Estimated by a model fitted to DFT

4H-SiC (P63mc), Ti on C's site next to interstitial C
functional: ML-predicted hybrid DFT (HSE06)
binding energy (Ti<sub>C</sub> (q = 0) + C<sub>i</sub> (q = 0) → (Ti<sub>C</sub>–C<sub>i</sub>) (q = 0), energy cost of separating the pair): 1.3 eV

monoclinic hafnia (P2<sub>1</sub>/c, #14), complex formed by a Be atom occupying a Hf lattice site and a Ta atom occupying a Hf lattice site (Be<sub>Hf</sub>–Ta<sub>Hf</sub>)
functional: estimated hybrid DFT (HSE06)
binding energy (Be<sub>Hf</sub> (q = +1) + Ta<sub>Hf</sub> (q = +1) → (Be<sub>Hf</sub>–Ta<sub>Hf</sub>) (q = +2), energy cost of separating the pair): 0.11 eV